Estimated by a model fitted to DFT

We ran ML-predicted r²SCAN+rVV10 on Pnma BaCeO3(010) grown on P42/mnm MgF2(110) and found that its work of separation is 1.06 J m-2. When Fm-3m Pt(111) on Fm-3m AgCl(100) is calculated with ML-predicted r²SCAN+rVV10 (remark: this method failed a lab check: work of separation), the work of separation is 1.34 J m-2. When P63/mmc Ru(10-10) grown on Pm-3m TbHg(110) is calculated with ML-predicted r²SCAN+rVV10, the work of separation is 3.7 J m-2. We ran ML-predicted r²SCAN+rVV10 on Im-3m Fe(110) grown on I41md NbAs(101) and found that its work of separation is 3.72 J m-2. We ran ML-predicted r²SCAN+rVV10 on Sr(111) on Nb2O5(111) (B-type pentoxide structure) (remark: this method failed a lab check: a work of adhesion's change between two substrates) and found that its work of separation is 1.86 J m-2. We ran ML-predicted r²SCAN+rVV10 on Fm-3m Cu(100) grown on Pm-3m Ba3SnO(100) and found that its work of separation is 1.69 J m-2. When Pm-3n V3Si(111) grown on Fm-3m Ir2P(111) is calculated with ML-predicted r²SCAN+rVV10, the work of separation is 5.54 J m-2. When Fd-3m MgAl2O4(100) grown on I-42d ZnSnP2(100) is calculated with ML-predicted r²SCAN+rVV10, the work of separation is 1.19 J m-2. When Pnma SrSnO3(001) grown on P63/mmc WSe2(0001) is calculated with ML-predicted r²SCAN+rVV10, the work of separation is 0.41 J m-2. We ran ML-predicted r²SCAN+rVV10 on R-3c Ni3C(01-12) grown on Pm-3m TmIn3(110) and found that its work of separation is 3.45 J m-2. We ran ML-predicted r²SCAN+rVV10 on Fm-3m LaN(100) grown on P42/nmc ZrO2(100) and found that its work of separation is 1.15 J m-2. We ran ML-predicted r²SCAN+rVV10 on P63/mmc Zn(0001) grown on P3121 Se(10-10) (remark: this method failed a lab check: work of separation) and found that its work of separation is 0.55 J m-2. We ran ML-predicted r²SCAN+rVV10 on Cmcm VB(010) on Fd-3m C(111) (remark: this method failed a lab check: work of separation) and found that its work of separation is 6.26 J m-2. When C2/m Ga4GeO8(001) grown on I41/amd Mg2NF(001) is calculated with ML-predicted r²SCAN+rVV10, the work of separation is 1.67 J m-2. We ran ML-predicted r²SCAN+rVV10 on Fm-3m PaN(111) grown on Pnnm In4Te3(010) (remark: this method failed a lab check: work of separation) and found that its work of separation is 1.13 J m-2. When Fm-3m Co2MnSn(111) grown on Cmcm TaB(111) is calculated with ML-predicted r²SCAN+rVV10, the work of separation is 4.83 J m-2. When Fm-3m Cu(111) grown on Fm-3m KBr(110) is calculated with ML-predicted r²SCAN+rVV10 (remark: this method failed a lab check: work of separation), the work of separation is 0.42 J m-2. We ran ML-predicted r²SCAN+rVV10 on P41212 Ti5Si4(101) on Fm-3m RbCl(110) (remark: this method failed a lab check: work of separation) and found that its work of separation is 0.51 J m-2. When I4/m XeIF7(001) grown on I41/amd TiO2(112) is calculated with ML-predicted r²SCAN+rVV10, the work of separation is 0.23 J m-2. When Pm-3m VRh3(110) grown on I4/mmm Gd2BiO2(103) is calculated with ML-predicted r²SCAN+rVV10, the work of separation is 2.53 J m-2. We ran ML-predicted r²SCAN+rVV10 on Im-3m W(110) grown on Im-3m Li(110) and found that its work of separation is 2.36 J m-2. We ran ML-predicted r²SCAN+rVV10 on P4/mmm MnPt(001) grown on Fm-3m Pt(111) and found that its work of separation is 4.95 J m-2. We ran ML-predicted r²SCAN+rVV10 on Co(0001) on MoSi2(110) (molybdenum disilicide structure) (remark: this method has passed no lab check, and failed one on pairs that react) and found that its work of separation is 4.08 J m-2. We ran ML-predicted r²SCAN+rVV10 on P-6m2 WN(0001) grown on P63/mcm Ti5Si3(10-10) and found that its work of separation is 5.79 J m-2. We ran ML-predicted r²SCAN+rVV10 on TaB(101) (CrB type) covered by Ni(111) (remark: this method has passed no lab check, and failed one on pairs that react) and found that its work of separation is 4.17 J m-2. When F-43m GaAs(111)A grown on P-3m1 MgI2(0001) is calculated with ML-predicted r²SCAN+rVV10, the work of separation is 0.28 J m-2. When Fm-3m Li3Sb(110) grown on I-42d ZnSnP2(110) is calculated with ML-predicted r²SCAN+rVV10, the work of separation is 1.18 J m-2. When P63/mmc VP(10-10) on P63/mmc AuSn(10-10) is calculated with ML-predicted r²SCAN+rVV10, the work of separation is 1.33 J m-2. We ran ML-predicted r²SCAN+rVV10 on R-3m PtCoO2(01-12) grown on R3m GeTe(11-20) (remark: this method failed a lab check: work of separation) and found that its work of separation is 1.18 J m-2. When R-3m TlBiS2(10-11) grown on R-3m RbLaS2(10-11) is calculated with ML-predicted r²SCAN+rVV10, the work of separation is 0.83 J m-2. When Pm-3m LaMg(100) on P-3m1 La2O2S(01-11) is calculated with ML-predicted r²SCAN+rVV10 (remark: this method failed a lab check: work of separation), the work of separation is 1.19 J m-2. When Cmcm SnSe(111) on Fm-3m NaBr(100) is calculated with ML-predicted r²SCAN+rVV10, the work of separation is 0.25 J m-2.